Within ML-r2SCAN+rVV10, C9H10N2O4S (space group P21) (remark: without LO-TO splitting) is found to have a highest optical phonon frequency at Γ of 3346 cm⁻¹. Within ML-r2SCAN+rVV10, intermetallic K2LiAlBi2 (space group Ibam, #72) (remark: without LO-TO splitting) is found to have a highest optical phonon frequency at Γ of 337 cm⁻¹.